Estimates from a network trained on simulations for possibly hypothetical materials (not first-principles results).

According to ML-DFT (r2SCAN), BaDy2CuO5 (Pnma) has a density ρ of 8.13 g/cm³.
At the ML-DFT (r2SCAN) level, Ti₂MoGe₂ (P4/mbm, No. 127) shows a density ρ of 7.21 g/cm³.